Estimates, from a fitted model

For each compound: ML-estimated hardness [GPa]; ML-estimated T_m [kelvins]
monoclinic AsO₉V₃ (Cc, no. 9) 7.4 1248
Ge3As4 4.64 878
Al₅O₁₂Sm₃ 15.3 2174
AlB₂Co₂ 10.3 1596
Nb₄.₄₃Ni₈.₅₇ 4.73 1694
Ti₁.₀₈Nb₀.₉Cr₃.₉₇Al₀.₀₅ 9.1 1858
Ni0.0015Cu0.0485As1.9Te2.9 1.45 651
Ti₀.₅₃Ta₀.₄₇Te 2.73 1736
V2SiBr 5.5 1538
Pr₀.₀₂Er₁.₉₈Sn₂O₇ 13.9 2233
Pm-3m CeORh3 5.7 1724
CoGaNiPd 2.68 1338
AgS₃SmSr 2.21 1533
Cs1.9Rb0.1Ti2S9 1.42 900
Al₂BaGeS₆ 4.70 1323
Sb₁₃Sm₆Ti₅Zr₆ 4.25 1912
tetragonal CaCd₄ (P4/mbm, no. 127) 1.71 837
Ru₁₁Sn₈ 5.6 1661
Au₁₁Ti₂ 2.22 1302
TaC₀.₈N₀.₂ 18.2 3709
PdSm₄Zn 2.40 1048
Si0.0883Sn0.0077Ge0.882Zr0.022 6.2 926
CaCd₂Sb₆Zn₆ 1.74 986
Al₆Ge₂Rh₂₁ 4.92 1710
Li₂Na₂S₅Zr 1.95 1127
Ir₀.₉₅Rh₀.₀₅Si 10.7 1892
orthorhombic AgEuGdSe₃ (Pnma, no. 62) 1.59 1485
P-3 Tl2Sn(SbSe3)2 0.501 739
orthorhombic Eu₅Sb₆Sn₂ (Pbam, no. 55) 2.43 1343
Pt0.82Rh0.18 0.80 1812
YMn₂Si₁.₉₇Au₀.₀₃ 5.6 1849
Zr₀.₃Ta₀.₇B₂ 24.8 3443